Machine-learning estimates, not calculations

Q: What does ML-estimated r2SCAN+rVV10 give for the hexagonal WC(10-10)/trigonal TiS2(0001) interface (remark: this method failed a lab check: work of separation)?
A: The work of separation is 0.61 J/m^2.

Q: What does ML-estimated r2SCAN+rVV10 give for P63mc InN(11-20) on P21/c NdSe2(100)?
A: The work of separation is 1.38 J/m^2.

Task: estimate the ML-estimated r2SCAN+rVV10 result for I-42m NiSi3P4(100) on Cmcm Ca3VN3(100).
Answer: work of separation 1.57 J/m^2

Q: What does ML-estimated r2SCAN+rVV10 give for the orthorhombic GdScO3(110)/hexagonal MoS2(0001) interface?
A: The work of separation is 0.48 J/m^2.